monoclinic Zn4SnO5 (space group P21, no. 4)
functional: ML-r²SCAN
hole mass: 2.03 m_e

K3NaOs2O8 (space group P-3m1)
functional: ML-r²SCAN
hole mass: 14.8 m_e

triclinic CuMn2Si3(PO4)6 (space group P1, no. 1)
functional: ML-r2SCAN+U
hole mass: 14.4 m_e

monoclinic MnF2·2H2O (space group C2/m, no. 12)
functional: ML-r2SCAN+U+rVV10
hole mass: 8.9 m_e

orthorhombic NbBr2OF13 (space group Pnma, no. 62)
functional: ML-r2SCAN+rVV10
hole mass: 19.4 m_e

BaSr2MoN4 (space group Pmn21)
functional: ML-r²SCAN
hole mass: 2.65 m_e

orthorhombic Na5AuO2F2 (space group Pbam, no. 55)
functional: ML-r2SCAN+rVV10
hole mass: 3.9 m_e

orthorhombic Sn2TeSe (space group Pmc21, no. 26)
functional: ML-r2SCAN+rVV10
hole mass: 0.298 m_e

TcH3C2O2Cl2 (space group P-1)
functional: ML-r2SCAN+rVV10
hole mass: 13.3 m_e

NaCaAs3O9 (space group P-1)
functional: ML-r2SCAN+rVV10
hole mass: 7.0 m_e

cubic Mg4V6ON12 (space group I-43m, no. 217)
functional: ML-r²SCAN
hole mass: 3.3 m_e

triclinic Y8Al7VO24 (space group P-1, no. 2)
functional: ML-r²SCAN
hole mass: 25.7 m_e

rhombohedral HfNi2VO6 (space group R3, no. 146)
functional: ML-r2SCAN+U
hole mass: 10.4 m_e

monoclinic Cs2Li2PdF6 (space group C2/m, no. 12)
functional: ML-r2SCAN+rVV10
hole mass: 19.7 m_e

monoclinic Tl2RuI6 (space group C2/m, no. 12)
functional: ML-r2SCAN+rVV10
hole mass: 1.78 m_e

orthorhombic Sr4Nb2O7 (space group P212121, no. 19)
functional: ML-r²SCAN
hole mass: 1.51 m_e

monoclinic Sc4Be3Co8O20 (space group P21/m, no. 11)
functional: ML-r2SCAN+U
hole mass: 9.3 m_e

monoclinic Li2U4Mo4O25 (space group C2/c, no. 15)
functional: ML-r²SCAN
hole mass: 10.0 m_e

C7H4O2TeFe (space group C2/c)
functional: ML-r2SCAN+rVV10
hole mass: 11.8 m_e

alpha-Rb2C2O4
functional: ML-r²SCAN
hole mass: 12.8 m_e

monoclinic SrMnCl4 (space group C2/m, no. 12)
functional: ML-r2SCAN+rVV10, without spin-orbit coupling, averaged at 300 K, over all directions
mean hole mass: 4.0 mₑ

hexagonal ScCuB2Se3S (space group P63/m, no. 176)
functional: ML-r2SCAN+rVV10, without spin-orbit coupling, averaged at 300 K, over all directions
mean hole mass: 1.05 mₑ

monoclinic Co2Nb2O7 (space group C2/m, no. 12)
functional: ML-r2SCAN+U
hole mass: 6.6 m_e

tetragonal HfZr7Ga4Co8Bi4 (space group I-42d, no. 122)
functional: ML-r²SCAN
hole mass: 2.23 m_e